ML estimates for possibly hypothetical materials

[ML-r2SCAN+rVV10] glassy (TiO₂)₀.₄₃₉(ZrO₂)₀.₄₀₅(Lu₂O₃)₀.₁₅₆ (remark: a learned potential made the glass): density = 6.0 g/cm^3
[ML-r2SCAN+rVV10 with HSE06 band edges] In₃AsSe₆ [P-1, No. 2], As-site O (remark: further charges may be stable): (0/+1) thermodynamic transition level above the valence band edge = 0.5 eV
[ML-r2SCAN meta-GGA] Ni₆RuZn [P4/mmm, No. 123]: plasma frequency = 4.6 eV
[ML-r2SCAN+U and HSE06] K₆CaMg₂VO₇ [Pccn, No. 56]: high-frequency dielectric constant = 2.9
[an ML model of the study of adsorption in HSE06+D4 (starting from r2SCAN's structures)] CaCu₂Al(10-11) surface [P6₃/mmc, No. 194]: HSE06-D4 adsorption energy of CO = -1.5 eV
[ML-HSE06 hybrid DFT] CH₅B₉F₅Cs(100) surface [P4/nmm, No. 129], from the bulk band edges: ionization potential = 7.4 eV
[ML-r2SCAN+rVV10] PdCoO₂(0001)/K₂PtS₂(001) (remark: this method failed a lab check): ideal work of separation = 1.2 J/m^2
[ML-r2SCAN with hybrid band edges] a-Ti₀.₇Er₀.₃O₁.₈₅–4H-SiC interface (remark: a learned potential made the glass; this method failed a lab check; 4f levels left out): conduction band offset (Ti₀.₇Er₀.₃O₁.₈₅ relative to 4H-SiC) = -0.3 eV
[ML-RPBE] LiBiTa2Nb2O12 [C2/m], (20-1) surface: H adsorption energy (RPBE) = 0.6 eV
[ML-RPBE] Sr₃Hg₃Sn₂(011) surface [Cmcm, No. 63]: H adsorption energy (RPBE) = 0.0 eV
[ML-HSE06 hybrid DFT] Zn₂GaO₂N [Cmc2₁, No. 36], N-site S (remark: further charges may be stable): (0/+1) thermodynamic transition level above the valence band edge = 2.7 eV
[ML-r2SCAN+rVV10] amorphous Hf68Zn17Sr15 oxide (remark: a learned potential made the glass): Young's modulus (Y) = 120 GPa